Surrogate-model predictions

C2/c GdNbO4(22-1) on Fm-3m CdF2(111) was studied in ML-predicted r2SCAN+rVV10, where its ideal work of separation equals 1.66 J m⁻².